Al2GeS (I-42d)
functional: ML-r²SCAN+rVV10
effective mass (holes): 0.79 m₀

Ge/Zn0.8125Cd0.1875S0.5625Se0.4375 on Sn(001)
functional: ML-HSE06 with spin–orbit coupling
remark: this method failed a lab check
Ev(Ge) - Ev(Zn0.8125Cd0.1875S0.5625Se0.4375): 1.53 eV

AlTaO4/1L-MoSe2 insulator-semiconductor interface
functional: ML-r²SCAN with hybrid band edges
remark: a learned potential made the glass; this method failed a lab check
CBO (barrier for electrons): 1.14 eV

amorphous (HfO2)0.579(SiO2)0.368(Ta2O5)0.053
functional: ML-r²SCAN
remark: a learned potential made the glass
low-frequency dielectric constant: 11.6

ZnSn2S2(PS4)2 (Fdd2)
functional: ML-r²SCAN
estimated band-gap energy: 2.07 eV

SnO2(100) deposited on MgV2O6(10-1)
functional: ML-r²SCAN+rVV10 with HSE06 band edges
Ev(SnO2) - Ev(MgV2O6): -0.15 eV

Sr2YSbO6 (P21/c)
functional: ML-HSE06
high-frequency dielectric constant ε∞: 3.57

amorphous (SiO2)0.925(La2O3)0.075
functional: an ML model of a learned potential
mass density ρm: 2.75 g cm⁻³

Mg4Zn2TeSe2S3 (C2/c), Na-on-Zn substitution (Na_Zn), growth conditions giving the lowest defect formation energy
functional: ML-r²SCAN+rVV10 with HSE06 band edges
remark: further charges may be stable
formation energy for EF in the middle of the band gap: 0.56 eV

LiMnN3O9 (P212121)
functional: ML-HSE06
estimated band-gap energy: 4.31 eV

amorphous Ge12As8Sb3Te77 (at.%)
functional: ML-r²SCAN+rVV10
remark: a learned potential made the glass
material density: 5.52 g cm⁻³

C13H14BrNO (P-1), H-on-N antisite (H_N)
functional: ML-DD-RSH-CAM
remark: further charges may be stable
(1+/0) donor level above the valence band: 1.34 eV

cubic ZrO2(110) deposited on CuGaS2(101)
functional: ML-r²SCAN+rVV10 with HSE06 band edges
Ev(ZrO2) - Ev(CuGaS2): -2.55 eV

Al6VCo7Ge2Ru2 (Cm)
functional: ML-PBEsol with spin–orbit coupling
resistivity ρ at 300 K: 25.3 μΩ·cm

LiBO2 (I-42d), Pb-on-O substitution (Pb_O)
functional: ML-HSE06
remark: further charges may be stable
(1+/0) donor level above the valence band: 4.28 eV

Ta2O5(100) deposited on AlAs(110)
functional: ML-r²SCAN+rVV10 with HSE06 band edges
Ev(Ta2O5) - Ev(AlAs): -3.47 eV

Ta-Cu-Rh compound Ta5Cu4Rh (Immm)
functional: ML-r²SCAN
shear modulus μ: 65 GPa

NaUO2(BO3) (Pbcm), (110) surface plane
functional: ML-r²SCAN
ionization potential (IP): 6.40 eV

SrCu2GeS4 (P3221), Cr-on-Cu substitution (Cr_Cu)
functional: ML-HSE06
remark: further charges may be stable
(1+/0) donor level above the valence band: 1.01 eV

strontium zinc fluoride Sr2ZnF6 (Cmce), (001) surface plane, from the bulk band edges
functional: ML-r²SCAN
ionization potential (IP): 7.81 eV

Ba2Zn7Ge2B4O19 (P-1), (01-2) surface
functional: ML-r²SCAN
ionization potential (IP): 6.00 eV

Mo(110)/1L-SnSe junction
functional: ML-r²SCAN+rVV10 with HSE06 band edges
remark: this method failed a lab check
Schottky barrier Φn: 0.70 eV

amorphous (Ta2O5)0.705(Y2O3)0.2(TeO2)0.095
functional: ML-r²SCAN+rVV10
remark: a learned potential made the glass
formation energy per atom (E_form): -3.12 eV atom⁻¹

Mg3Al15Ga5Ag2 (P1)
functional: ML-r²SCAN
shear modulus μ: 25.6 GPa

Mn-Cu-Ga compound MnCu8Ga2 (C2/m), Mn vacancy hopping, path: the easiest
functional: ML-r²SCAN on a learned potential's paths
migration barrier: 1.03 eV

Ca18AlCu4Si8Au6 (C2/m)
functional: ML-r²SCAN
plasma frequency ωp: 1.91 eV

Ir-Pd-Ti compound IrPd2Ti (P4/mmm)
functional: ML-r²SCAN
bulk elastic modulus: 235 GPa

rubidium manganese oxide RbMnO4 (P21/c)
functional: ML-r²SCAN+rVV10
bulk elastic modulus: 20.8 GPa

HgGeSe3 (P-31m)
functional: ML-G0W0 with spin-orbit coupling
estimated band-gap energy: 0.96 eV

K2TiI2Br4 (C2/m)
functional: ML-r²SCAN+rVV10
effective mass (holes): 1.21 m₀

magnesium copper arsenide MgCuAs (P4/nmm)
functional: ML-r²SCAN
remark: without LO-TO splitting
highest-frequency Γ mode without LO–TO splitting: 258 cm⁻¹

Hf2Pt (P42/mnm), (301) surface
functional: ML-r²SCAN
surface formation energy: 2.15 J/m2